Machine-learning estimates, not calculations

Crystal; Method; Interface separation energy [J/m2]
tetragonal PbClF(001) on top of cubic RuSe2(100); ML-estimated r²SCAN+rVV10; 0.89